Machine-learning estimates, not calculations

ML-predicted r2SCAN+rVV10 run on P6/mmm YB2(10-10) on Im-3m Mo(100) finished: work of separation = 7.11 J/m²
ML-predicted r2SCAN+rVV10 run on CuPd(110) on Na2O(110) (antifluorite structure) (remark: this method failed a lab check: a work of adhesion's change between two substrates) finished: work of separation = 1.36 J/m²
ML-predicted r2SCAN+rVV10 run on P-3m1 SrMg2N2(0001) on R-3m RbErO2(0001) finished: work of separation = 0.22 J/m²
ML-predicted r2SCAN+rVV10 run on Ta2Se3(10-1) (P21/m) grown on Ta3Al2C(110) (P4132) finished: work of separation = 1.74 J/m²
ML-predicted r2SCAN+rVV10 run on Ni(100) (Fm-3m) grown on Al2O3(11-23) (R-3c) (remark: this method failed a lab check: work of separation) finished: work of separation = 1.75 J/m²
ML-predicted r2SCAN+rVV10 run on CuAu(101)/Si-terminated A15-structured V3Si(111) (remark: this method has passed no lab check, and failed one on pairs that react) finished: work of separation = 3.13 J/m²
ML-predicted r2SCAN+rVV10 run on MgPd(111) (Pm-3m) grown on PbSe(111) (Fm-3m) (remark: this method failed a lab check: work of separation) finished: work of separation = 1.42 J/m²
ML-predicted r2SCAN+rVV10 run on Pnnm FeSe2(101) on C2/m Al2O3(100) finished: work of separation = 0.36 J/m²
ML-predicted r2SCAN+rVV10 run on PdCu3(100) (Pm-3m) grown on LuIr2(100) (Fd-3m) finished: work of separation = 4.01 J/m²
ML-predicted r2SCAN+rVV10 run on Pm-3m LaZn(100) on Fd-3m Bi2Ru2O7(100) finished: work of separation = 5.36 J/m²
ML-predicted r2SCAN+rVV10 run on Rh(111) (Fm-3m) grown on Sc2O3(100) (Ia-3) (remark: this method failed a lab check: work of separation) finished: work of separation = 1.53 J/m²
ML-predicted r2SCAN+rVV10 run on Pm-3m RbCaF3(100) on F-43m NbRuSb(100) finished: work of separation = 0.85 J/m²
ML-predicted r2SCAN+rVV10 run on Pnma PdGe(101) on Pnma Sr2Sn(001) (remark: this method failed a lab check: work of separation) finished: work of separation = 1.73 J/m²
ML-predicted r2SCAN+rVV10 run on Be(0001)/SiO2(101) (α-cristobalite type) (remark: this method failed a lab check: a work of adhesion's change between two substrates) finished: work of separation = 0.27 J/m²
ML-predicted r2SCAN+rVV10 run on AuSn(10-10) (P63/mmc) grown on TbMg(100) (Pm-3m) finished: work of separation = 2.7 J/m²
ML-predicted r2SCAN+rVV10 run on NbN(10-11) (P-6m2) grown on Pt2Si(101) (I4/mmm) finished: work of separation = 3.36 J/m²
ML-predicted r2SCAN+rVV10 run on SrHg(100) (Pm-3m) grown on Cu3Al(100) (Pmmn) finished: work of separation = 1.93 J/m²
ML-predicted r2SCAN+rVV10 run on ZrSi(001) (Cmcm) grown on BaBr2(101) (Pnma) (remark: this method failed a lab check: work of separation) finished: work of separation = 0.83 J/m²
ML-predicted r2SCAN+rVV10 run on NdCd(100) (Pm-3m) grown on Zr5Te4(110) (I4/m) finished: work of separation = 1.61 J/m²
ML-predicted r2SCAN+rVV10 run on SrAgP(0001) (P63/mmc) grown on Bi2Te2S(0001) (R-3m) finished: work of separation = 0.9 J/m²
ML-predicted r2SCAN+rVV10 run on TmIn3(110) (Pm-3m) grown on Ga2Se3(010) (Cc) (remark: this method failed a lab check: work of separation) finished: work of separation = 1.34 J/m²
ML-predicted r2SCAN+rVV10 run on AlTi4N3(0001) (P63/mmc) grown on Ru(10-11) (P63/mmc) finished: work of separation = 6.34 J/m²
ML-predicted r2SCAN+rVV10 run on CuAu3(110) (Pm-3m) grown on Sc4C3(110) (I-43d) (remark: this method failed a lab check: work of separation) finished: work of separation = 3.04 J/m²
ML-predicted r2SCAN+rVV10 run on TiRe(110) (Pm-3m) grown on Rh(100) (Fm-3m) finished: work of separation = 5.94 J/m²